At the ML-HSE06+SOC level, the junction between indium arsenide and SiGe (68.75% Ge), coherently strained to (001)-oriented InP$_{0.75}$Sb$_{0.25}$ (remark: this method failed a lab check) shows a valence band offset E$_{v}$(InAs) − E$_{v}$(Si$_{0.3125}$Ge$_{0.6875}$) of -0.5 eV.
According to ML-r²SCAN with HSE06 band edges, a native Ba interstitial (Ba$_{\mathrm{i}}$) in Ba$_{2}$TiO$_{4}$ (barium orthotitanate) (space group I4/mmm) (in the growth limit that most favours this defect) (remark: further charges may be stable) has a ΔH$_{f}$ (E$_{F}$ = E$_{VBM}$ + E$_{g}$/2) of 2.6 eV.